Machine-learning estimates for known or invented materials (not calculations)

When Ir<sub>3</sub>Si<sub>4</sub> in C2/m is calculated with ML-r²SCAN, the ħω_p is 4.64 eV.